Machine-learning estimates, not calculations

With ML-r²SCAN+rVV10, we obtain for a V$_3$B$_4$(110)/TaMoN(001) stack a work of separation of 3.64 J/m².
Calculations on a calcium(111)/ZrPtGe(001) stack with ML-r²SCAN+rVV10 yield a work of separation of 2.79 J/m².